These calculated values have been blurred a little, so none is exact

crystal  symmetry  case  method  remark  result
InP  F-43m  Ni migration by the interstitial mechanism, zinc-blende, charge +1, unpaired electrons: 1  approximate DFT-r2SCAN  -  barrier to long-range migration in three dimensions 0.83 eV
cubic scandium oxide  Ia-3  phosphorus interstitial migration, bixbyite, singly negative  approximate DFT-r2SCAN  -  barrier to long-range migration in three dimensions 0.88 eV
hexagonal boron nitride  P63/mmc  copper interstitial migration, hexagonal, singly positive  approximate DFT-r2SCAN  The lowest form's or the saddle's largest moves, in the smaller cell and then in HSE06, add up to over 0.8 Å, so HSE06's value is less sure  E_mig within the (0 0 1) plane 0.32 eV
copper  -  vacancy-assisted diffusion of substitutional indium on copper sites  approximate DFT-r2SCAN  -  barrier to long-range migration in three dimensions 0.71 eV
Cu2O  Pn-3m  Mg migration by the interstitial mechanism, cuprite, charge +2  approximate DFT-r2SCAN  The lowest form's or the saddle's largest moves, in the smaller cell and then in HSE06, add up to over 0.8 Å, so HSE06's value is less sure  barrier to long-range migration in three dimensions 0.34 eV
molybdenum  -  vacancy-assisted diffusion of substitutional magnesium on molybdenum sites  approximate DFT-r2SCAN  -  barrier to long-range migration in three dimensions 1.69 eV
tetragonal tin dioxide  P42/mnm  calcium interstitial migration, rutile, doubly positive  approximate DFT-HSE06  -  migration energy along [0 0 1] 0.56 eV
cubic calcium fluoride  Fm-3m  phosphorus interstitial migration, fluorite-type, singly negative  approximate DFT-r2SCAN  -  E_mig within the (1 1 1) plane 0.3 eV